# Surrogate-model predictions for possibly hypothetical materials

Formula  Symmetry  Case  Theory  κ_L (isotopically pure) [W m⁻¹ K⁻¹]
Ag₂MgS₄Sn  P4̄2m, No. 111  evaluated at temperature T = 300 K  ML-r2SCAN+rVV10  0.95